Surrogate-model predictions

| compound | symmetry | case | theory | remark | result |
|---|---|---|---|---|---|
| HfO2 (hafnium(IV) oxide) | Pca21, #29 | strontium substitutional on hafnium complexed with the chromium interstitial (Sr_Hf–Cr_i) | ML-predicted HSE06 | shallow levels aren't counted | transition level above valence band (-3/-4) 5.68 eV |
| cubic diamond (carbon) | - | substitutional boron complexed with the beryllium interstitial (B_C–Be_i) | ML-estimated HSE06 | shallow levels aren't counted | transition level above valence band (0/-1) 4.83 eV |